Estimates for ideal, clean interfaces

Q: What does estimated r²SCAN+rVV10 give for TiSi₂(111) (Fddd) with a cubic LuPd(110) overlayer?
A: The work of separation is 2.8 J/m².

Task: estimate the estimated r²SCAN+rVV10 result for tetragonal SrGa₄(103) with a bcc Na(110) overlayer.
Answer: work of separation 0.93 J/m²

Task: estimate the estimated r²SCAN+rVV10 result for trigonal Ho₂O₂Se(01-11) with a cubic SrTiO₃(110) overlayer.
Answer: work of separation 0.95 J/m²

Q: What does estimated r²SCAN+rVV10 give for rhombohedral SnSb₂Te₄(0001) with a rhombohedral PdCoO₂(01-15) overlayer (remark: this method failed a lab check: work of separation)?
A: The work of separation is 1.42 J/m².

Q: What does estimated r²SCAN+rVV10 give for Fd-3m LaMg2(111) on P63/mmc Ho(0001)?
A: The work of separation is 2.09 J/m².

Q: What does estimated r²SCAN+rVV10 give for tetragonal CuMnAs(100) with a trigonal PtSe₂(0001) overlayer?
A: The work of separation is 1.09 J/m².

Task: estimate the estimated r²SCAN+rVV10 result for cubic TmMg(110) with a cubic Ir₃Ge₇(110) overlayer.
Answer: work of separation 3.1 J/m²

Task: estimate the estimated r²SCAN+rVV10 result for tetragonal CoSn₂(101) with a trigonal Ti₆O(0001) overlayer.
Answer: work of separation 3.36 J/m²

Q: What does estimated r²SCAN+rVV10 give for Fm-3m Ir(110) on I4/mmm NbPd3(101)?
A: The work of separation is 6.21 J/m².

Task: estimate the estimated r²SCAN+rVV10 result for cubic YZn(110) with a cubic Mo₃Si(100) overlayer.
Answer: work of separation 3.18 J/m²

Q: What does estimated r²SCAN+rVV10 give for Ce(001) on LaGaO3(100) (orthorhombic perovskite structure) (remark: this method failed a lab check: a work of adhesion's change between two substrates)?
A: The work of separation is 2.65 J/m².

Task: estimate the estimated r²SCAN+rVV10 result for I4/mcm V5Si3(100) on Fm-3m LuN(100) (remark: this method failed a lab check: work of separation).
Answer: work of separation 3.94 J/m²

Q: What does estimated r²SCAN+rVV10 give for trigonal SnS₂(0001) with a half-Heusler YNiSb(110) overlayer?
A: The work of separation is 1.34 J/m².

Task: estimate the estimated r²SCAN+rVV10 result for orthorhombic Ru₂Si(010) with a rutile IrO₂(110) overlayer.
Answer: work of separation 2.92 J/m²

Q: What does estimated r²SCAN+rVV10 give for Pm-3m RuAl(110) on Fd-3m Bi2Ir2O7(110)?
A: The work of separation is 3.24 J/m².

Q: What does estimated r²SCAN+rVV10 give for fcc Au(111) with a cubic ScB₁₂(110) overlayer?
A: The work of separation is 2.71 J/m².

Q: What does estimated r²SCAN+rVV10 give for cubic NbO(100) with a tetragonal Ni₃P(100) overlayer?
A: The work of separation is 4.17 J/m².

Task: estimate the estimated r²SCAN+rVV10 result for cubic RbBr(110) with a cubic HfRu(100) overlayer (remark: this method failed a lab check: work of separation).
Answer: work of separation 0.71 J/m²

Q: What does estimated r²SCAN+rVV10 give for Cmce Ga(001) on Fm-3m Cu(110)?
A: The work of separation is 2.57 J/m².

Q: What does estimated r²SCAN+rVV10 give for P63/mmc ZrNi3(10-10) on P63/mmc MoS2(0001) (remark: this method failed a lab check: work of separation)?
A: The work of separation is 1.67 J/m².

Task: estimate the estimated r²SCAN+rVV10 result for half-Heusler TmNiSb(100) with a rutile RuO₂(110) overlayer (remark: this method failed a lab check: work of separation).
Answer: work of separation 2.83 J/m²

Task: estimate the estimated r²SCAN+rVV10 result for Fm-3m RbH(100) on I4/mmm Rb2CaH4(001).
Answer: work of separation 0.17 J/m²

Task: estimate the estimated r²SCAN+rVV10 result for TaN(10-11) (P-62m) with a hexagonal NiSb(10-10) overlayer.
Answer: work of separation 1.57 J/m²

Task: estimate the estimated r²SCAN+rVV10 result for rock-salt CdO(100) with a tetragonal Mo₅Si₃(100) overlayer (remark: this method failed a lab check: work of separation).
Answer: work of separation 2.11 J/m²